Estimated by a model fitted to DFT

bixbyite In2O3 [Ia-3], one As atom in place of a host O atom as a nearest neighbour of Be on the In sublattice by surrogate HSE06 => binding energy (positive if they attract) (Fermi level at mid-gap) 3.71 eV
alpha-Al2O3, Fe on the Al site next to N substituting for O by ML-predicted HSE06 (remark: shallow levels aren't counted) => +2/+1 level, VBM-referenced 1.15 eV